compound; space group; case; functional; result
rhombohedral PrOF; #166; -; ML-r2SCAN meta-GGA; first moment of the normalized phonon density of states 269 cm-1
AlO(NO3); P21/c; at 300 K; ML-r2SCAN meta-GGA; c-axis lattice thermal conductivity 3.7 W/mK